Ca2Ni7ZnAs3 (calcium nickel zinc arsenide) (I-4m2) | ML-r2SCAN | formation enthalpy: -0.51 eV/atom
ErAs/AlP(001) interface | ML-r2SCAN | interfacial energy: 0.93 J m⁻²
orthorhombic YF3(101)/hexagonal InGaO3(0001) stack | ML-r2SCAN+rVV10 with HSE06 band edges | valence-band offset (YF3 minus InGaO3): -2.87 eV
amorphous Zr83B10Si7 | ML-r2SCAN (remark: a learned potential made the glass; the modulus is about 15% above a fully relaxed glass's) | modulus of elasticity: 83 GPa
BFeO3 (R3c) | ML-HSE06, on the structure from r2SCAN | electronic contribution to the dielectric constant: 4.38
intermetallic Y2ThRu6 (R-3m) | ML-r2SCAN | plasma energy: 2.99 eV
MgAl2GaAg2Pt2 (I4/mmm), (107) surface | ML-PBEsol | γ_surf: 1.08 J m⁻²
ErFeB (erbium iron boride) (P4/nmm) | ML-r2SCAN+rVV10 | shear modulus: 54 GPa
crystalline RuZn on top of amorphous Al2O3 | ML-r2SCAN (remark: a learned potential made the glass) | unrelaxed work of separation: 1.24 J m⁻²
amorphous Sb71Ta29 oxide | ML-r2SCAN (remark: a learned potential made the glass) | predicted gap with tail states: 2.78 eV
orthorhombic PdSi(011)/trigonal CaMg2Sb2(0001) interface | ML-r2SCAN+rVV10 with HSE06 band edges (remark: this method failed a lab check) | φ_Bn: 0.71 eV
(001)-oriented SrCa14Y2AgSn14 surface (Cm) | ML-r2SCAN | workfunction: 3.12 eV
CsSrH2F (P4/mmm) | ML-r2SCAN and HSE06 | total (electronic + ionic) dielectric constant: 9.4
ZrHSeBr (R3m) | ML-r2SCAN+rVV10 | formation enthalpy: -1.31 eV/atom
Ba2PtGaO2 (barium platinum gallium oxide) (P4/nmm) | ML-r2SCAN | predicted VBM–CBM gap: 0.00 eV
La2B2Te3Se3 (Pna2_1) | ML-r2SCAN+rVV10 | isotropic average of the lattice thermal conductivity tensor at 300 K without isotopic disorder (phonon Boltzmann equation, r2SCAN meta-GGA): 0.84 W/(m·K)
intermetallic ThCr2Co2 (I4/mmm) | ML-PBEsol | electron-phonon resistivity at 300 K: 47 uOhm cm
amorphous Ta0.09Ge0.12As0.39Se0.4 | ML-r2SCAN with HSE06's shift (remark: a learned potential made the glass; this method failed a lab check) | predicted optical band gap (Tauc): 1.30 eV
interface of In0.4375Al0.5625As with Al0.4375Ga0.5625As, coherently strained to (001)-oriented GaAs | ML-HSE06+SOC (remark: this method failed a lab check) | valence-band offset (In0.4375Al0.5625As minus Al0.4375Ga0.5625As): 0.08 eV
AuGa2/Si(001) interface, with interfacial H | ML-r2SCAN with HSE06 band edges (remark: this method failed a lab check) | φ_Bn: 0.65 eV
TiRuP (Ima2), (110) surface | ML-r2SCAN | γ_surf: 2.03 J m⁻²
(11-20)-oriented Be2GeTe3 surface (R3m) | ML-r2SCAN+rVV10 | γ_surf: 0.47 J m⁻²
(10-10)-oriented intermetallic Ba3Au2 surface (R-3) | ML-r2SCAN | workfunction: 2.42 eV
Sr4SnO6 (strontium tin oxide) (R-3c), (11-20) facet, from the bulk band edges | ML-r2SCAN | ionization potential (IP): 4.28 eV